Surrogate-model predictions

Within ML-predicted r²SCAN+rVV10, monoclinic BiVO₄(010) covered by rock-salt KF(100) is found to have an ideal work of separation (W_sep) of 0.6 J/m^2. Fm-3m YP(100) on P42/mnm IrO2(110) was studied in ML-predicted r²SCAN+rVV10, where its ideal work of separation (W_sep) equals 2 J/m^2. rhombohedral Ti₂O₃(011̄2) covered by hexagonal MoN(112̄0) was studied in ML-predicted r²SCAN+rVV10, where its ideal work of separation (W_sep) equals 3.2 J/m^2. tetragonal FePt(101) covered by tetragonal Co₂B(110) was studied in ML-predicted r²SCAN+rVV10, where its ideal work of separation (W_sep) equals 3.7 J/m^2. Within ML-predicted r²SCAN+rVV10, monoclinic Y₂SiO₅(111̄) covered by orthorhombic IrSi(101) (remark: this method failed a lab check: work of separation) is found to have an ideal work of separation (W_sep) of 1.3 J/m^2. Within ML-predicted r²SCAN+rVV10, tetragonal BaWO₄(001) covered by rock-salt NdTe(100) (remark: this method failed a lab check: work of separation) is found to have an ideal work of separation (W_sep) of 0.6 J/m^2. Within ML-predicted r²SCAN+rVV10, β-Ta₂N(112̄1̄) covered by orthorhombic TiSi(001) is found to have an ideal work of separation (W_sep) of 3.4 J/m^2. orthorhombic Pd₂B(101) covered by bcc W(110) was studied in ML-predicted r²SCAN+rVV10, where its ideal work of separation (W_sep) equals 4.4 J/m^2.